These calculated values have been blurred a little, so none is exact

{"compound": "monoclinic HfO2", "system": "N occupying one O site paired with Al occupying one Hf site at nearest-neighbour distance", "method": "approximate HSE06", "thermodynamic charge transition level (+3/+2) from the valence band [eV]": 1.69}